Predictions of a model fitted to DFT for possibly hypothetical materials

compound	space group	method	result
SnTiCa2Si2O10	P-1, #2	ML-HSE06 hybrid DFT	electronic dielectric constant 3.41
MgCuP2O7	C2, #5	ML-r2SCAN meta-GGA	ion-clamped dielectric constant (r²SCAN) 3.18
ThZnAsN	Pmmn	ML-r²SCAN and HSE06	electronic dielectric constant 10.5
Si5Bi6H14	I213, #199	ML-r2SCAN meta-GGA	ion-clamped dielectric constant (r²SCAN) 7.30
In4Zn9La6S24	I4, #79	ML-r²SCAN and r²SCAN+rVV10	electronic dielectric constant 6.40
Lu2Si2O7	R32, #155	ML-r2SCAN meta-GGA	ion-clamped dielectric constant (r²SCAN) 3.07
Ba8MgY6N12	Pm-3m	ML-HSE06 hybrid DFT	electronic dielectric constant 6.59
La4SrBaO8	P-62m, #189	ML-HSE06 hybrid DFT	electronic dielectric constant 3.86
Ti2ICl5	Pmm2, #25	ML-HSE06 hybrid DFT	electronic dielectric constant 3.57
CaCd3SnHg3O8	Cmc21	ML-HSE06 hybrid DFT	electronic dielectric constant 4.86
SnEuF7	P21, #4	ML-HSE06 hybrid DFT	electronic dielectric constant 2.11
MnK2F6	P-3m1, #164	ML-HSE06 hybrid DFT	electronic dielectric constant 2.27
Rb3LiMg4Al2P6O24	C2, #5	ML-r2SCAN meta-GGA	electronic dielectric constant 2.42
C8H8Cl3N3O4S2	P-1	ML-r2SCAN meta-GGA	ion-clamped dielectric constant (r²SCAN) 2.86
GaCoTeO6	R-3, #148	ML-HSE06 hybrid DFT	electronic dielectric constant 4.66
MnS2O8	P-1, #2	ML-HSE06 hybrid DFT	electronic dielectric constant 3.58